These calculated values have been blurred a little, so none is exact

Formula, Symmetry, System, Functional, Remark, Result
beta-Si3N4, P63/m, Ge on Si's site next to a vacancy of Si, approximate HSE06, Ge_Si–v_Si can rearrange into a lower defect, (0/−1) acceptor level above the valence band 1.22 eV
wurtzite GaN, "P6_3mc, no. 186", substitutional Sn on the Ga site neighboring the F interstitial, approximate HSE06, -, (+1/0) donor level above the valence band 0.11 eV
monoclinic HfO2, P21/c, S on O's site next to a vacancy of O, approximate HSE06, a level of S_O–v_O may be missing, Eb (positive if bound) for neutral pair from neutral constituents 0.52 eV
2H-WS2, -, substitutional Cl on the S site neighboring a vacant W site, approximate HSE06, -, Eb (positive if bound) for Cl_S (q = 0) + Va_W (q = -2) -> (Cl_S-Va_W) (q = -2) 2.4 eV